Machine-learning estimates, not calculations

estimated HSE06 run on 4H-SiC, nearest-neighbour configuration of F substituting for C and the B_C substitutional defect finished: complex binding energy, B_C(-1) + F_C(+1) → B_C–F_C(0) = 1 eV
surrogate HSE06 run on β-Si3N4, one Zr atom in place of a host Si atom and Ge at a site normally held by Si side by side finished: neutral binding energy = -0.05 eV
ML-predicted HSE06 run on wurtzite GaN [P63mc], Hf on Ga's site next to Li on Ga's site finished: binding energy of the complex formed via Hf_Ga(+1) + Li_Ga(-2) → Hf_Ga–Li_Ga(-1) = 1.19 eV
surrogate HSE06 run on silicon, Co at an interstitial site paired with an interstitial Cr atom at nearest-neighbour distance finished: binding energy (positive if they attract) (between neutral defects) = 0.58 eV
ML-HSE06 run on ZB GaAs, La on Ga's site next to O on As's site finished: binding energy, neutral complex from neutral partners = 1.15 eV
surrogate HSE06 run on monoclinic ZrO2, Ge-on-Zr substitution next to the Si-on-Zr substitution finished: pair binding energy for a Fermi level at the host's own trapped hole's level = 0.43 eV
ML-estimated HSE06 run on polar orthorhombic HfO2, one C atom in an interstitial position in the first coordination shell of a single Ba atom replacing Hf finished: association energy for Ba_Hf(-2) + C_i(+4) → Ba_Hf–C_i(+2) = 2.18 eV
ML-HSE06 run on bulk 2H-WSe2, N at a Se site next to Sc on the W site finished: binding energy of the -2 complex = 0.04 eV
surrogate HSE06 run on α-Al2O3, F_O-Co_i pair finished: binding energy in the neutral charge state = 2.2 eV
ML-predicted HSE06 run on rock-salt MgO, Hf on the Mg sublattice adjacent to the Li-on-Mg substitution finished: binding energy (positive if they attract) (between neutral defects) = 6.02 eV
ML-HSE06 run on aluminum arsenide (AlAs), pair made of substitutional Ti on the Al site and the vanadium interstitial finished: pairing energy for Ti_Al^0 + vanadium_i^+ -> (Ti_Al–vanadium_i)^+ (isolated defects minus complex) = 0.51 eV
ML-HSE06 run on bixbyite In2O3 [Ia-3], F occupying one O site next to Co at an interstitial site finished: binding energy (positive if they attract) (Fermi level at the host's own trapped hole's level) = -1.32 eV
ML-HSE06 run on cubic diamond (C), Si-on-C substitution in the first coordination shell of the Li_i defect finished: E_B (neutral) = 0.49 eV
ML-predicted HSE06 run on rhombohedral LaAlO3 [R-3c], Li substituting for La with the Sr_La substitutional defect as its nearest neighbour finished: binding energy (positive if they attract) (Li_La(+1) + Sr_La(+1) → Li_La–Sr_La(+2)) = 0.7 eV
ML-HSE06 run on wurtzite AlN, nearest-neighbor pair of substitutional oxygen on the nitrogen sublattice and lanthanum on the aluminum site finished: binding energy (positive if they attract) (La_Al(0) + O_N(+1) → La_Al–O_N(+1)) = 0.74 eV
ML-predicted HSE06 run on A-type La2O3, C_La-Hf_La pair finished: energy gain upon C_La(-5) + Hf_La(0) → C_La–Hf_La(-5) = 1.02 eV